A fitted model's guesses for known or invented materials (not calculations)

1L-PtS<sub>2</sub> in contact with Au(100) by ML-r²SCAN+rVV10 -> ideal work of separation (unrelaxed) 0.85 J/m^2
I-42d ZnSiAs2(100) on I-42d AgInSe2(103) by ML-r²SCAN+rVV10 (remark: this method failed a lab check) -> work of separation 1.08 J/m^2
Sc3SiC (space group Cmcm), (010) surface by ML-r²SCAN -> electron work function 4.14 eV
Al<sub>2</sub>IrLa<sub>8</sub> (space group C2/m, monoclinic) by ML-r²SCAN -> estimated VBM–CBM gap 0.00 eV
Ba3Ti2O7 (space group Fmm2), La on Ba's site, in the growth that favours it most by ML-r²SCAN with HSE06 band edges (remark: further charges may be stable) -> defect formation energy at mid-gap -1.79 eV
monolayer SnSe2 on Rh(111) by ML-r²SCAN+rVV10 -> ideal work of separation (unrelaxed) 3.25 J/m^2
Li<sub>6</sub>RbAsSe<sub>2</sub>S<sub>4</sub> (001) (space group P-1, triclinic) by ML-r²SCAN -> ionization potential 4.37 eV
monolayer GeS on NiAl(110) by ML-r²SCAN+rVV10 with HSE06 band edges (remark: this method failed a lab check) -> n-type barrier height 1.15 eV
BeS (space group P4<sub>2</sub>/mnm, tetragonal) by ML-r²SCAN -> optical dielectric constant calculated with r2SCAN 4.70
CdF4 (space group C2/c), (100) surface, from the bulk band edges by ML-r²SCAN+U+rVV10 -> ionization potential 9.42 eV
TaBaKS<sub>4</sub> (space group P2<sub>1</sub>/m, monoclinic) by ML-r²SCAN+rVV10 -> electron band mass 1.36 mₑ
SbBO<sub>3</sub> (space group R-3c, rhombohedral), O vacancy diffusion, ion charge: -2, path: the easiest by ML-r²SCAN on a learned potential's paths -> migration barrier E<sub>m</sub> 0.75 eV
Th<sub>3</sub>RhLa<sub>2</sub>Ge<sub>4</sub> (space group I4mm, tetragonal) by ML-r²SCAN -> ΔE<sub>f</sub> -0.88 eV per atom
Ti8C2P5 (space group P41212), (100) surface by ML-r²SCAN -> surface energy γ 1.80 J/m^2
Ac(111) (Fm-3m)/GeTe(11-20) (R3m) by ML-r²SCAN+rVV10 with HSE06 band edges (remark: this method failed a lab check) -> n-type barrier height 0.42 eV
Al<sub>4</sub>CdAs<sub>4</sub>Se (space group Cc, monoclinic) by ML-HSEsol -> ε<sub>s</sub> 10.1